CuGaSiSeTe3 in P1, No. 1 | ML-HSEsol | volumetric mass density: 5.46 g/cm3
Co3Al3Si4 in Im-3m, No. 229 | ML-r²SCAN | volumetric mass density: 4.73 g/cm3
Zn6SeS5 in P-4m2, No. 115 | ML-HSE | volumetric mass density: 4.29 g/cm3
Tm10Hf4O23 in Amm2, No. 38 | ML-r2SCAN0 | volumetric mass density: 9.3 g/cm3